ZnCrAsO6 [P4_2nm, no. 102]
functional: ML-DFT-r2SCAN
mean linear CTE at 300 K: 7.7 ×10⁻⁶ K⁻¹

Ga5Ge3 [I4/mcm]
functional: ML-DFT-r2SCAN
mean linear CTE at 300 K: 21.1 ×10⁻⁶ K⁻¹